Surrogate-model predictions

estimated r2SCAN+rVV10 run on orthorhombic PtF4(110) on an antifluorite Li2O(111) substrate finished: work of separation = 1.18 J/m²
estimated r2SCAN+rVV10 run on tetragonal Ba2Nb5O9(001) on a pyrite-type PdAs2(100) substrate finished: work of separation = 1.41 J/m²
estimated r2SCAN+rVV10 run on orthorhombic CaTi2O4(010) on a tetragonal NbAs(101) substrate finished: work of separation = 2.22 J/m²
estimated r2SCAN+rVV10 run on hexagonal Re(0001) on a wurtzite-derived Zn2PN3(100) substrate (remark: this method failed a lab check: work of separation) finished: work of separation = 2.44 J/m²
estimated r2SCAN+rVV10 run on TaN(10-10) [P-62m] on an orthorhombic TiGe2(010) substrate finished: work of separation = 2.97 J/m²
estimated r2SCAN+rVV10 run on tetragonal WB(112) on a Mn5Si3-type Y5Si3(10-10) substrate finished: work of separation = 3.36 J/m²
estimated r2SCAN+rVV10 run on Fd-3m SrPd2(110) on I4mm Pb2ZrTiO6(110) [perovskite (100)] (remark: this method failed a lab check: work of separation) finished: work of separation = 1.43 J/m²
estimated r2SCAN+rVV10 run on baddeleyite-structured HfO2(001)/Ti(0001) interface (remark: this method failed a lab check: a work of adhesion's change between two substrates) finished: work of separation = 3.02 J/m²
estimated r2SCAN+rVV10 run on cubic TiC(100) on a cubic VH2(111) substrate finished: work of separation = 2.17 J/m²
estimated r2SCAN+rVV10 run on monoclinic TaS3(10-2) on a trigonal Sm2O2S(0001) substrate (remark: this method failed a lab check: work of separation) finished: work of separation = 0.42 J/m²
estimated r2SCAN+rVV10 run on monoclinic Ni3Sn4(100) on a cubic HfC(100) substrate finished: work of separation = 2.58 J/m²
estimated r2SCAN+rVV10 run on Pnma GdScO3(001) on Pbam Bi2Al4O9(100) finished: work of separation = 0.87 J/m²